# Approximate values from a learned model for known or invented materials (not calculations)

The (0 1 0) surface of orthorhombic As₂K₂Ti (Ibam, no. 72) was studied in ML-DFT (r2SCAN), where its surface energy γ equals 0.21 J/m^2.
The (1 1 4) surface of orthorhombic Ga₄LaMgY₂ (Immm, no. 71) was studied in ML-DFT (r2SCAN), where its surface energy γ equals 1.07 J/m^2.
Within ML-r2SCAN+D4, the (0 0 1) surface of tetragonal Nb₅S₂ (I4/mmm, no. 139) is found to have a surface energy γ of 0.27 J/m^2.
The (001) surface of Ca2CdTe3 (Imm2) was studied in ML-r2SCAN+rVV10, where its surface energy γ equals 0.41 J/m^2.
Within ML-DFT (r2SCAN), the (1 -1 0) surface of triclinic Cr₄La₃O₁₆Y (P1, no. 1) is found to have a surface energy γ of 0.61 J/m^2.
Within ML-DFT-PBEsol, the (11-21) surface of CaMg10V2Ga7 (P-62m) is found to have a surface energy γ of 0.95 J/m^2.
Within ML-DFT (r2SCAN), the (0 0 1) surface of triclinic C₃₄H₂₈O₂ (P-1, no. 2) is found to have a surface energy γ of 0.03 J/m^2.
Within ML-DFT (r2SCAN), the (101) surface of Ag5AsSe4 (P1) is found to have a surface energy γ of 0.25 J/m^2.
Within ML-r2SCAN+D4, the (0001) surface of trigonal GaO₆SbTe (P312, no. 149) is found to have a surface energy γ of 0.52 J/m^2.
Within ML-DFT (r2SCAN), the (10-11) surface of rhombohedral Rh₇Ru₅ (R-3m, no. 166) is found to have a surface energy γ of 2.73 J/m^2.
The (1-10) surface of Ca2Mg9Ga4Pd3 (P1) was studied in ML-DFT (r2SCAN), where its surface energy γ equals 0.91 J/m^2.
Within ML-DFT-PBEsol, the (30-31) surface of HoCo3Be2 (P6/mmm) is found to have a surface energy γ of 2.51 J/m^2.
Within ML-r2SCAN+U, the (010) surface of Ca5Mn4O9 (Cm) is found to have a surface energy γ of 1.01 J/m^2.
Within ML-DFT (r2SCAN), the (12-32) surface of rhombohedral B₁₂Hf₅ (R-3m, no. 166) is found to have a surface energy γ of 2.88 J/m^2.
The (0001) surface of rhombohedral AsKTe (R-3m, no. 166) was studied in ML-DFT (r2SCAN), where its surface energy γ equals 0.14 J/m^2.
Within ML-DFT (r2SCAN), the (115) surface of CaIrAl6 (P4/mmm) is found to have a surface energy γ of 1.23 J/m^2.